Estimates from a network trained on simulations for known or invented materials.

interface of In0.5625Ga0.4375As with Al0.75Ga0.25As0.875Sb0.125, (001) orientation, at the in-plane lattice constant of InP; ML-HSE06 with spin–orbit coupling (remark: this method failed a lab check); conduction-band edge of the second layer above that of the first layer 0.8 eV
Sn (Fd-3m), dilute solid solution of ruthenium; ML-r2SCAN; solution enthalpy referenced to the pure solute element 2.1 eV
interface of Al0.875Ga0.125Sb with In0.875Ga0.125As0.8125Sb0.1875, (001) orientation, at the in-plane lattice constant of AlSb; ML-HSE06 with spin–orbit coupling (remark: this method failed a lab check); conduction-band edge of the second layer above that of the first layer -1.4 eV
Fe3Os/silica interface; ML-r2SCAN (remark: a learned potential made the glass; this method failed a lab check); WF_eff 4.3 eV
Os on BeTe(001); ML-r2SCAN; interfacial energy σ 2.4 J m-2
tantalum carbide (100) (Fm-3m)/tin selenide (100) (Pnma) interface; ML-r²SCAN+rVV10 (remark: this method failed a lab check); work of separation 0.7 J m-2
(110) SrTi2SnO6 surface (Fm-3m), from the bulk band edges; ML-r2SCAN; IP 5.3 eV
ZnF2 (I41/amd), F vacancy hopping, ion charge: -1, path: the easiest; ML-r²SCAN on a learned potential's paths; diffusion barrier 0.3 eV